A fitted model's guesses for possibly hypothetical materials (not first-principles results):

[ML-DFT-HSE06] Sr6Au2N (space group No. 14): estimated electronic band gap = 0.00 eV
[ML-DFT-HSE06] Gd(NO3)(OH)2 (space group No. 4): estimated electronic band gap = 5.53 eV
[ML-DFT-HSE06] BaYAg10 (space group No. 47): estimated electronic band gap = 0.00 eV
[ML-DFT-HSE06] Rb2Si3GeS9 (space group No. 9): estimated electronic band gap = 3.60 eV
[ML-DFT-HSE06] Rb2PuHfMg4 (space group No. 10): estimated electronic band gap = 0.00 eV
[ML-DFT-HSE06] Y9Th6Te10N3O11 (space group No. 5): estimated electronic band gap = 1.90 eV
[ML-DFT-HSE06] Rb6GeBi4Sb2Te15 (space group No. 161): estimated electronic band gap = 1.12 eV
[ML-DFT-HSE06] Zr2Mn6N6O3 (space group No. 14): estimated electronic band gap = 0.52 eV